1. RuMgGe (space group P-62m, #189): ML-r²SCAN electrical resistivity at 300 K 52 μΩ-cm
2. MgNiSi2 (space group P2_1/m, #11): ML-PBEsol + SOC electrical resistivity at 300 K 17.9 μΩ-cm
3. ZnCu (space group Pm-3m): ML-r²SCAN electrical resistivity at 300 K 4.16 μΩ-cm
4. Pd3Ga12Zn5Dy3Ca2 (space group P4/mmm, #123): ML-r²SCAN electrical resistivity at 300 K 25.0 μΩ-cm
5. LaSr7O8 (space group C2/m, #12): ML-GGA-PBEsol electrical resistivity at 300 K 28.1 μΩ-cm
6. MgCa (space group Pm-3m, #221): ML-r²SCAN electrical resistivity at 300 K 8.7 μΩ-cm
7. V3GaPd11Au (space group P-3): ML-GGA-PBEsol electrical resistivity at 300 K 65 μΩ-cm
8. InMo3N5 (space group P63/mmc): ML-GGA-PBEsol electrical resistivity at 300 K 47 μΩ-cm
9. InPt4Ge3 (space group Cmc2_1, #36): ML-GGA-PBEsol electrical resistivity at 300 K 34.9 μΩ-cm
10. Fe2ScP2 (space group I4/mmm, #139): ML-r²SCAN electrical resistivity at 300 K 21.5 μΩ-cm
11. NiAg2 (space group I4/mcm, #140): ML-r²SCAN electrical resistivity at 300 K 4.8 μΩ-cm
12. NpAs (space group Fm-3m, #225): ML-r²SCAN electrical resistivity at 300 K 28.5 μΩ-cm
13. CuIrHf2 (space group P2_1/m, #11): ML-r²SCAN electrical resistivity at 300 K 39.2 μΩ-cm
14. Cr3Al5Sc2B5 (space group Cmcm, #63): ML-r²SCAN electrical resistivity at 300 K 55 μΩ-cm
15. V6SiC4 (space group Cmcm, #63): ML-r²SCAN electrical resistivity at 300 K 64 μΩ-cm
16. Mn4YS8 (space group R-3m, #166): ML-r²SCAN electrical resistivity at 300 K 115 μΩ-cm
17. SiSnSbMoRh4 (space group Pmc21): ML-r²SCAN electrical resistivity at 300 K 56 μΩ-cm
18. Zn2V (space group P6_3/mmc, #194): ML-r²SCAN electrical resistivity at 300 K 53 μΩ-cm
19. GdFe3Cu6Si18Ni3 (space group R3m, #160): ML-r²SCAN electrical resistivity at 300 K 28.7 μΩ-cm
20. InNiSi2 (space group Cmcm): ML-r²SCAN electrical resistivity at 300 K 15.5 μΩ-cm
21. InMoTb (space group Pnma, #62): ML-r²SCAN electrical resistivity at 300 K 74 μΩ-cm
22. Zr5SiS4 (space group I4/m, #87): ML-r²SCAN electrical resistivity at 300 K 37.5 μΩ-cm
23. Hf3GeC2 (space group P63/mmc): ML-r²SCAN electrical resistivity at 300 K 18.9 μΩ-cm
24. In4Sn5Bi (space group P4/mmm): ML-r²SCAN electrical resistivity at 300 K 22.0 μΩ-cm